Neural-network predictions for known or invented materials (not simulated directly).

Pd2ZrGa (space group #59) / ML-r²SCAN / maximum plasma energy ħω_p 3.98 eV
Sr4Mg4BiPd7 (space group #164) / ML-r²SCAN / wavelength at the reflectance minimum 448 nm
LaAgIn3 (space group #107) / ML-r²SCAN / density of states at the Fermi level 0.234 per eV per atom
Hf2Cu2Sn (space group #65) / ML-r²SCAN / transverse sound velocity 2.20 km s⁻¹
Al2SbAs (space group I-42d) / ML-r2SCAN+rVV10 / ΘD from the first moment of the phonon DOS 420 K
Ca3Te2Se (space group Immm) / ML-r2SCAN+rVV10 / electron effective mass along [001] 0.41 m₀
CdTi3Sn2(PO4)6 (space group P1) / ML-r2SCAN+U / me* (DOS) 17.9 m₀
SrAg8Ir4 (space group #139) / ML-r²SCAN / interband ε2 averaged over 800–2500 nm 39.3
Li3Ti2Cu (space group #123) / ML-r²SCAN / hyperbolic bandwidth 0.000 eV
NCu4VBP2O8(OCu) (space group #14) / ML-r2SCAN+U shifted to the HSE06 gap / direct absorption onset at α = 10 μm⁻¹ 3.30 eV
Sr5Tl4Ga6Bi5Ir5 (space group I-4m2) / ML-r²SCAN / elastic modulus c13 44 GPa
Y6In3NiPd2 (space group P4/mmm) / ML-r²SCAN / spin polarization of the current 7 %
ScAlSiO5 (space group #33) / ML-r²SCAN / elastic modulus c33 289 GPa
CsSrPO4 (space group #62) / ML-r2SCAN shifted to the HSE06 gap / refractive index in the long-wavelength limit 1.67
glassy Si0.63Mg0.26B0.11OxNy (N/(N+O) = 0.38) / ML-r2SCAN with HSE06's shift (remark: a learned potential made the glass; this method failed a lab check) / optical constant n at 633 nm 1.720
phenakite-type LiGaGeO4, hydrogen in an interstitial position (H_i) / ML-r2SCAN, against HSE06's band edges / min(ET − EV, EC − ET) for the deepest defect level 0.88 eV